Learned estimates of DFT results

We ran ML-r2SCAN meta-GGA on AuNbPd4Sb8Ta (101) (P4) and found that its work function φ is 4.68 eV.
We ran ML-r2SCAN meta-GGA on Ac3Pb4 (112) (Cmcm) and found that its work function φ is 3.33 eV.
We ran ML-r2SCAN meta-GGA on GaPdSc (101) (Pnma) and found that its work function φ is 3.67 eV.
We ran ML-r2SCAN meta-GGA on BaGa3Sn (110) (I4mm) and found that its work function φ is 3.50 eV.
When AgCu3 (110) (Pm-3m) is calculated with ML-r2SCAN meta-GGA, the work function φ is 4.42 eV.
We ran ML-r2SCAN meta-GGA on FeGeOs (001) (P4/nmm) and found that its work function φ is 4.45 eV.
When Ag3Ba4Rh (0001) (P-3m1) is calculated with ML-r2SCAN meta-GGA, the work function φ is 2.30 eV.
When Fe8GaZr3 (11-20) (R3m) is calculated with ML-r2SCAN meta-GGA, the work function φ is 3.96 eV.
When the (10-11) surface of Ac5Ba3Ge (P63/mcm) is calculated with ML-r2SCAN meta-GGA, the work function φ is 2.57 eV.
We ran ML-r2SCAN meta-GGA on Se4TeZr5 (105) (Immm) and found that its work function φ is 3.37 eV.
We ran ML-r2SCAN+rVV10 on the (40-1) surface of CoNiSn6 (C2/m) and found that its work function φ is 4.33 eV.
When the (113) surface of Ti2PdCu (P4/mmm) is calculated with ML-r2SCAN meta-GGA, the work function φ is 4.01 eV.
We ran ML-r2SCAN meta-GGA on the (110) surface of UW4Mg (F-43m) and found that its work function φ is 3.99 eV.
When MgSi62Tc (100) (P213) is calculated with ML-r2SCAN meta-GGA, the work function φ is 4.69 eV.
We ran ML-r2SCAN meta-GGA on In2Mo3Tc (0001) (P-3m1) and found that its work function φ is 4.35 eV.
When the (011) surface of Pd5As3 (P21/m) is calculated with ML-r2SCAN+rVV10, the work function φ is 4.93 eV.
When AlFe8V3 (11-20) (P3m1) is calculated with ML-r2SCAN meta-GGA, the work function φ is 4.22 eV.
We ran ML-r2SCAN meta-GGA on the (100) surface of KNb3Te3 (P21/m) and found that its work function φ is 3.50 eV.
We ran ML-r2SCAN+rVV10 on AuCaSb2 (001) (P4/nmm) and found that its work function φ is 4.79 eV.
We ran ML-r2SCAN+rVV10 on the (10-12) surface of TiMo2 (P-3m1) and found that its work function φ is 4.11 eV.
When Ca2NPd2Si2 (001) (P4/mmm) is calculated with ML-r2SCAN meta-GGA, the work function φ is 2.26 eV.
When O5Pt2Si (100) (C2/m) is calculated with ML-r2SCAN meta-GGA, the work function φ is 6.27 eV.
We ran ML-r2SCAN+rVV10 on AsPdTi (110) (F-43m) and found that its work function φ is 4.35 eV.
We ran ML-r2SCAN meta-GGA on CaInPt (101) (Imma) and found that its work function φ is 2.93 eV.